None of the values below was calculated or measured; each is a machine-learned estimate of what the named method would yield. Some random noise has been added.

As for the Au(001)-on-rock salt-structured NaF(001) interface carrying 14.4 atoms/nm² of oxygen (remark: this method failed a lab check: a work of adhesion's change between two substrates), the relaxed work of separation with ML-estimated r2SCAN+rVV10 comes out at 0.41 J/m2.
ML-estimated DFT (r2SCAN) predicts the work of adhesion (energy per area to part the interface into relaxed surfaces, leaving the impurity where the energy is lower) for Ti(0001) in contact with rutile-structured SnO₂(110) across an interface containing fluorine at 7.0 atoms per nm² (remark: not checked against measurements) to be 4.8 J/m2.
The work of separation for Ag(111) on rutile-structured OsO₂(101) with aluminum at a coverage of 0.92 ML where the two meet (remark: not checked against measurements), according to ML-estimated DFT (r2SCAN), is 2.1 J/m2.
For the interface between TiN(001) and fluorite-structured ThO₂(111) containing chlorine at a dose of 1.1e15 cm^-2 (remark: this method failed a lab check: a work of adhesion's change between two substrates), the film-substrate work of separation (including relaxation, with the impurity remaining on the surface where it is more stable) expected from ML-estimated r2SCAN+rVV10 is 0.6 J/m2.
According to ML-estimated r2SCAN+rVV10, the relaxed interfacial work of separation for a layer of Ru(0001) on a substrate of Pd-terminated delafossite-structured PdCoO₂(0001) with a sheet density of 4.2e14 carbon atoms per cm² sandwiched between them (remark: this method has passed no lab check, and failed one on pairs that react) equals about 4.7 J/m2.
In this work, the interfacial work of separation for Ag(001) in contact with Ga₂O₃(100) (β-gallia type) across an interface containing 4.3e14 atoms/cm² of manganese (remark: not checked against measurements) at the ML-estimated DFT (r2SCAN) level is 0.81 J/m2.
System: the Ga(010)/TiO₂(110) (rutile type) stack with aluminum at a dose of 1.0e15 cm^-2 between the layers (remark: not checked against measurements); functional: ML-estimated DFT (r2SCAN); relaxed separation work: 1.34 J/m2.
The ML-estimated DFT (r2SCAN) functional places the relaxed work of separation (impurity left on the energetically preferred surface) for a layer of Au(111) on a substrate of rock salt-structured NbC(110) with chlorine at an areal density of 11.1 nm^-2 sandwiched between them (remark: not checked against measurements) at 0.5 J/m2.
With the ML-estimated DFT (r2SCAN) functional, the interfacial work of separation for a film of Cu(111) on Al₂O₃(11-20) (corundum type) with manganese at 3.7 atoms per nm² at the interface (remark: not checked against measurements) works out to 1.0 J/m2.
For the Al(111)/molybdenum disilicide-structured MoSi₂(101) boundary decorated with 1.1e15 atoms/cm² of nitrogen (remark: not checked against measurements), ML-estimated DFT (r2SCAN) gives the impurity-modified work of separation as 0.5 J/m2.
For an interface holding hydrogen at a dose of 7.8e14 cm^-2 between Cu(111) and Sc-terminated aluminium diboride-structured ScB₂(0001) (remark: not checked against measurements), the relaxed work of separation (cost per unit area of detaching the film, with the impurity on the more favourable face) at the ML-estimated DFT (r2SCAN) level of theory is 2.2 J/m2.
This section concerns Pd(111) in contact with In₂O₃(11-20) (corundum type) across an interface containing an amount of titanium equivalent to 0.86 ML (remark: this method failed a lab check: a work of adhesion's change between two substrates), whose relaxed work of separation in ML-estimated r2SCAN+rVV10 is 3.9 J/m2.
Within ML-estimated DFT (r2SCAN), the relaxed work of separation (impurity left on the energetically preferred surface) for the Ir(111)/TaN(001) (rock salt type) boundary decorated with titanium at 0.40 monolayer coverage (remark: not checked against measurements) comes to 2.4 J/m2.
Here the relaxed work of separation for the interface between Sb(0001) and MnP-structured NiGe(011) containing hydrogen impurities at 1.2e15 cm⁻² (remark: not checked against measurements) is given by ML-estimated DFT (r2SCAN) as 0.0 J/m2.
The value we adopt for the ML-estimated DFT (r2SCAN) relaxed work of adhesion of rutile-structured RuO₂(100) covered first with a sheet density of 9.9e14 fluorine atoms per cm² and then with Cu(111) (remark: not checked against measurements) is 0.7 J/m2.
Applied to the CuPd(110)/In₂O₃(110) (bixbyite type) stack with nitrogen at 1/4 monolayer coverage between the layers (remark: this method failed a lab check: a work of adhesion's change between two substrates), ML-estimated r2SCAN+rVV10 gives the work of separation as about 1.44 J/m2.
System: Au(001) in contact with β-YF3-structured YF₃(111) across an interface containing sulfur at 9.2 atoms per nm² (remark: not checked against measurements); functional: ML-estimated DFT (r2SCAN); relaxed separation energy per unit area: about 0.04 J/m2.
